formula & functional & remark & result \\
\hline
amorphous Ta57Ti37Hf6 oxide & ML-r²SCAN with HSE06's shift & a learned potential made the glass; this method failed a lab check & predicted optical gap E$_{opt}$ from Tauc extrapolation 4.31 eV \\
In0.1875Ga0.8125Sb/Hg0.0625Mg0.9375S on InP(001) & ML-HSE06 + SOC & this method failed a lab check & CBO (second layer relative to the first layer) 0.09 eV \\